These calculated values have been blurred a little, so none is exact

approximate HSE06 predicts that a complex of the Mg-on-Zn substitution and W occupying one In site at nearest-neighbour separation in crystalline InGaZnO4, with Ga and Zn ordered in rows (remark: Mg_Zn–W_In(+3) may not be converged) has a position of the +3/+2 level above the VBM of 1.63 eV.
approximate HSE06 hybrid DFT predicts that vanadium at the silicon position paired with chlorine at the carbon position in 4H-silicon carbide in P6_3mc has a (+1/0) charge transition level above the VBM of 2.84 eV.
approximate HSE06 gives a V_N vacancy in wurtzite AlN a transition level above valence band (-1/-2) of 5.4 eV.
approximate HSE06 predicts that the nearest-neighbour pair of the F_O substitutional defect and N on the O sublattice in polar orthorhombic HfO2 has a ε(+1/0) − E_V of 1.61 eV.
approximate HSE06 predicts that tantalum replacing a zirconium atom beside a Cl_O substitution in monoclinic ZrO2 in P21/c has a transition level above valence band (+4/+2) of 0.17 eV.
approximate HSE06 gives the zirconium vacancy in HfZrO4 in Pc (an ordered alloy) (remark: the host may rearrange around v_Zr(-1); v_Zr can rearrange into a lower defect) a location of ε(-1/-2) above the valence band edge of 1.86 eV.